# Approximate values from a learned model for materials that may not exist (not first-principles results)

Zr2YN (P63/mmc), (10-10) surface / ML-DFT-r2SCAN / surface energy: 1.48 J/m2
RbBi(SeCN)4 (P21212) / ML-DFT-r2SCAN / static permittivity: 12.3
Mg-doped W at 400 K / ML-DFT-r2SCAN / free energy of segregation to grain boundaries: -0.85 eV
La₃GaO₆ (Cmc2₁), (201) face / ML-DFT-r2SCAN / surface energy: 0.94 J/m2
Ba2SnAs2 (P21/c) / ML-HSE06 with spin-orbit coupling where it matters, over all directions / mean electron mass: 0.58 m_e
Cd3BeS4 (I-42m), Cd migration by the vacancy mechanism, charge: 2, path: the easiest / ML-HSE06 on a learned potential's paths / migration barrier: 0.89 eV
ScSe₂Al₃ (P6/mmm), (202̄1) face / ML-DFT-r2SCAN / work function: 3.94 eV
In₀.₅₆₂₅Al₀.₄₃₇₅As₀.₆₈₇₅Sb₀.₃₁₂₅/AlₓGa₁₋ₓSb (x = 0.25) heterojunction on a (001) In₀.₁₂₅Al₀.₈₇₅Sb substrate / ML-HSE06+SOC (remark: this method failed a lab check) / hole barrier from the first layer into the second: -0.34 eV